## La₂BaS₄ (space group I4̄2d)
ML-r²SCAN+rVV10 shifted to the HSE06 gap results
refractive index at 589 nm: 2.68

## Zn₅Pt₂Tb₄ (space group P2/m)
ML-r2SCAN results
cohesive energy of the solid: 3.89 eV atom⁻¹

## Sc5RhGa4 (space group P4/mmm)
ML-r2SCAN results
solar absorptance of an opaque sample: 42.8 %

## CuTeSe₃ (space group P1̄)
ML-r²SCAN+rVV10 results
ZPE: 23.3 meV/atom

## CuBa₂ (space group I4/mmm)
ML-r2SCAN results
degree of spin polarization of the current: 3 %

## In₂Ti₅Ge (space group I4/mmm)
ML-r2SCAN results
plasmonic FOM (−Re ε/Im ε) at 633 nm: 0.05

## MgZnIrCa (space group Cmc2₁)
ML-r2SCAN results
product of resistivity and electron mean free path along the least favourable axis: 29.3 ×10⁻¹⁶ Ω m²

## Mg3B7O13I (space group R3c)
ML-r²SCAN+U shifted to the HSE06 gap results
Vd: 61.3

## SbO₂Cl (space group R32)
ML-r²SCAN with spin–orbit coupling results
r2SCAN+SOC band gap: 2.28 eV

## IrTa₆As₄ (space group Cmcm)
ML-r2SCAN results
mean imaginary part of the interband dielectric function from 800 to 2500 nm: 46.9

## Ca2VGe2 (space group P4/mbm)
ML-r2SCAN results
density: 4.17 g/cm3

## CuPd₃Sc₄ (space group P4/mmm)
ML-r2SCAN results
volume: 17.6 Å^3/atom